Rough figures, taken from calculations and perturbed at random.

With exchange and correlation described by approximate hybrid DFT (HSE06), the dopant energy at the interface relative to that in bulk In0.5Al0.5As for Be in place of Al or In at the interface of In0.5Al0.5As on InP(001) (1.43×10¹⁴ per cm²) is -0.1 eV.
This section concerns O_i at the Si0.5Ge0.5/Si(001) heterointerface (at a coverage of 1.69 × 10¹⁴ atoms cm⁻²) (remark: the alloy is an ordered stand-in), whose dopant energy at the interface relative to that in bulk Si0.5Ge0.5 in approximate DFT (r2SCAN) is about -0.02 eV.
The entry for B substituting for Ge or Si at the Ge/Si(111) heterointerface (at a coverage of 1.95 × 10¹⁴ atoms cm⁻²) records the approximate hybrid DFT (HSE06) dopant segregation energy (interface minus Ge bulk) as 0.13 eV.
For a system consisting of Sb in place of As at the interface of Al0.25Ga0.75As on GaAs(001) (1.56×10¹⁴ per cm²), the approximate hybrid DFT (HSE06) dopant energy at the interface relative to that in bulk Al0.25Ga0.75As is about -0.1 eV.
Density functional theory with approximate DFT (r2SCAN) puts the dopant segregation energy (interface minus Ge bulk) for substitutional Si on the Ge site at the GaAs/Ge(001) interface (at a coverage of 1.55 × 10¹⁴ atoms cm⁻²) at -0.07 eV.
Approximate hybrid DFT (HSE06) puts the dopant segregation energy (interface minus Ge bulk) for Si0.5Ge0.5 on Ge(001) with a substitutional Bi impurity (Ge or Si site) at the interface (at a coverage of 1.55 × 10¹⁴ atoms cm⁻²) (remark: the alloy is an ordered stand-in) at -0.11 eV.
